{"compound": "amorphous In47Sn36Mg17 oxide", "method": "ML-r2SCAN+rVV10", "remark": "a learned potential made the glass", "formation energy [eV/atom]": -1.92}
{"compound": "amorphous Si46N36Zr14B4 oxynitride with 21% N", "method": "ML-r2SCAN+rVV10", "remark": "a learned potential made the glass", "formation energy [eV/atom]": -2.26}
{"compound": "Si52Ge32Ga16 glass", "method": "ML-r2SCAN+rVV10", "remark": "a learned potential made the glass", "formation energy [eV/atom]": 0.16}
{"compound": "Sb38Se36Te26 glass", "method": "ML-r2SCAN+rVV10", "remark": "a learned potential made the glass", "formation energy [eV/atom]": -0.11}
{"compound": "Al2O3-SiO2-HfO2 glass (35.6 mol% SiO2 and 16.3 mol% HfO2, balance Al2O3)", "method": "ML-r2SCAN+rVV10", "remark": "a learned potential made the glass", "formation energy [eV/atom]": -3.20}
{"compound": "amorphous B76Ca24 oxide", "method": "ML-r2SCAN+rVV10", "remark": "a learned potential made the glass", "formation energy [eV/atom]": -2.77}
{"compound": "amorphous B30Te31S39", "method": "ML-r2SCAN+rVV10", "remark": "a learned potential made the glass", "formation energy [eV/atom]": -0.30}
{"compound": "Se44Ge28S28 glass", "method": "ML-r2SCAN+rVV10", "remark": "a learned potential made the glass", "formation energy [eV/atom]": -0.20}
{"compound": "amorphous Fe46N38Cu16", "method": "ML-r²SCAN", "remark": "a learned potential made the glass", "formation energy [eV/atom]": 0.14}
{"compound": "TiO2/La2O3-doped HfO2 glass (15.5 mol% TiO2 and 3.6 mol% La2O3)", "method": "ML-r2SCAN+rVV10", "remark": "a learned potential made the glass", "formation energy [eV/atom]": -3.69}
{"compound": "amorphous Sn42In39Si14Co5 oxide", "method": "ML-r2SCAN+rVV10", "remark": "a learned potential made the glass", "formation energy [eV/atom]": -1.94}
{"compound": "Co65B26Mo9 glass", "method": "ML-r²SCAN", "remark": "a learned potential made the glass", "formation energy [eV/atom]": 0.02}